Estimates for ideal, clean interfaces

{"compound": "Ti5Al2C3(0001)/LaH2(111)", "method": "estimated r2SCAN+rVV10", "interfacial work of separation [J/m^2]": 2.1}